Machine-learning estimates for known or invented materials (not first-principles results)

At the ML-r²SCAN level, Heusler Ni2VAl (remark: without LO-TO splitting) shows a highest zone-center phonon frequency of 311 cm⁻¹. At the ML-r2SCAN+rVV10 with HSE06 band edges level, P-3m1 BaMg2P2(0001)/R-3m Bi2Te2Se(0001) shows a valence offset (film less substrate) of 0.70 eV.